Rough figures, taken from calculations and perturbed at random

{"compound": "wurtzite AlN", "system": "complex of the Mg_Al substitutional defect and substitutional Zn on the Al site at nearest-neighbour separation", "method": "approximate HSE06", "pair binding energy at total charge +1 [eV]": 0.34}
{"compound": "cubic Y2O3", "space_group": "Ia-3", "system": "N_O substitutional defect paired with substitutional Ge on the Y site at nearest-neighbour distance", "method": "approximate HSE06", "binding energy for Ge_Y(+1) + N_O(+3) → Ge_Y–N_O(+4) [eV]": 1.84}
{"compound": "ferroelectric orthorhombic HfO2", "system": "Mg replacing a Hf atom next to Ta at a Hf site", "method": "approximate HSE06", "equilibrium binding energy at mid-gap [eV]": 0.75}
{"compound": "4H-SiC", "system": "Ga_Si substitution paired with a C interstitial", "method": "approximate HSE06", "complex binding energy for total charge +1 [eV]": 1.41}
{"compound": "wurtzite GaN", "system": "nearest-neighbor pair of a N_i interstitial and an extra, interstitial hydrogen atom", "method": "approximate HSE06", "binding energy (positive if they attract) (H_i(+1) + N_i(-1) → H_i–N_i(0)) [eV]": 2.61}
{"compound": "wurtzite ZnO", "system": "O vacancy beside Cl on the O site", "method": "approximate HSE06", "energy gain upon Cl_O(+1) + v_O(0) → Cl_O–v_O(+1) [eV]": -0.09}
{"compound": "orthorhombic Si2N2O", "system": "one O atom in place of a host N atom directly beside B on the Si sublattice", "method": "approximate HSE06", "charge-conserving binding energy for B_Si(-1) + O_N(-1) → B_Si–O_N(-2) [eV]": -0.39}
{"compound": "silicon", "system": "Bi_Si-Sb_Si complex", "method": "approximate HSE06", "energy released by the reaction Bi_Si(0) + Sb_Si(+1) → Bi_Si–Sb_Si(+1) [eV]": -0.23}
{"compound": "rutile SnO2", "system": "complex of a Ga atom occupying a Sn site and Ta in place of one Sn atom", "method": "approximate HSE06", "charge-neutral pair binding energy [eV]": 2.91}
{"compound": "ZB GaAs", "system": "As on Ga's site next to S on As's site", "method": "approximate HSE06", "complex binding energy for total charge +1 [eV]": 1.13}
{"compound": "α-quartz SiO2", "system": "S_O-V_O complex", "method": "approximate HSE06", "binding energy (positive if they attract) (Fermi level at mid-gap) [eV]": 0.49}
{"compound": "α-Al2O3", "space_group": "R-3c", "system": "Ge-on-Al substitution next to the La-on-Al substitution", "method": "approximate HSE06", "remark": "some electrons of Ge_Al–La_Al(-3) may be the host's own; some electrons of Ge_Al(-3) may be the host's own", "binding energy evaluated at the conduction band's bottom [eV]": 0.91}
{"compound": "MgO", "space_group": "Fm-3m", "system": "interstitial H atom as a nearest neighbour of the Mg vacancy", "method": "approximate HSE06", "binding energy associated with v_Mg(-2) + H_i(+1) → v_Mg–H_i(-1) [eV]": 2.18}
{"compound": "diamond", "system": "vacancy of C next to interstitial H", "method": "approximate HSE06", "pair binding energy at total charge -2 [eV]": 5.65}
{"compound": "crystalline InGaZnO4, with Ga and Zn ordered in rows", "system": "vacancy left by a missing Ga atom next to the Al_Zn substitutional defect", "method": "approximate HSE06", "remark": "the host may rearrange around Al_Zn–v_Ga(+1); Al_Zn–v_Ga can rearrange into a lower defect; the host may rearrange around v_Ga(0); v_Ga can rearrange into a lower defect", "binding energy (positive if they attract) (Al_Zn(+1) + v_Ga(0) → Al_Zn–v_Ga(+1)) [eV]": 0.95}
{"compound": "quartz-type GeO2", "system": "vacancy of Ge next to interstitial H", "method": "approximate HSE06", "remark": "v_Ge–H_i can rearrange into a lower defect; v_Ge can rearrange into a lower defect", "complex binding energy with E_F at mid-gap [eV]": 1.97}
{"compound": "zinc-blende InP", "system": "tin on the indium site beside oxygen replacing a phosphorus atom", "method": "approximate HSE06", "binding energy of the neutral pair [eV]": 0.63}
{"compound": "β-Ga2O3", "system": "Zr on Ga's site next to Zr on Ga's site", "method": "approximate HSE06", "binding energy (positive if they attract) (Fermi level at the host's own trapped hole's level) [eV]": -0.67}
{"compound": "2H-WSe2", "system": "first-neighbour pair formed by the V_Se defect and the Ta_W substitutional defect", "method": "approximate HSE06", "binding energy when E_F lies at the valence band's top [eV]": 0.14}
{"compound": "zinc-blende SiGe", "space_group": "F-43m", "system": "Sb on Si's site next to a vacancy of Ge, an ordered alloy", "method": "approximate HSE06", "remark": "Sb_Si–v_Ge(0) can rearrange into a lower defect; Sb_Si–v_Ge can rearrange into a lower defect; v_Ge(-1) can rearrange into a lower defect", "energy lowering upon pairing, Sb_Si(+1) + v_Ge(-1) → Sb_Si–v_Ge(0) [eV]": 1.38}
{"compound": "rutile TiO2", "space_group": "P42/mnm", "system": "oxygen vacancy paired with interstitial hydrogen", "method": "approximate HSE06", "remark": "sensitive to the host's soft mode; the atom fills the vacancy", "binding energy (positive if they attract) (between neutral defects) [eV]": 1}
{"compound": "2H-MoS2", "space_group": "P63/mmc", "system": "nearest-neighbor pair of a V_S vacancy and substitutional N on the S sublattice", "method": "approximate HSE06", "energy gain upon N_S(-1) + v_S(0) → N_S–v_S(-1) [eV]": 0.56}
{"compound": "Cu2O", "space_group": "Pn-3m", "system": "N on O's site next to N on O's site", "method": "approximate HSE06", "binding energy for E_F pinned at the conduction band's bottom [eV]": -0.27}
{"compound": "β-Si3N4", "system": "Ge substituting for Si next to substitutional Mg on the Si site", "method": "approximate HSE06", "remark": "the host may rearrange around Ge_Si–Mg_Si(+1)", "pair binding energy at total charge +1 [eV]": 0.08}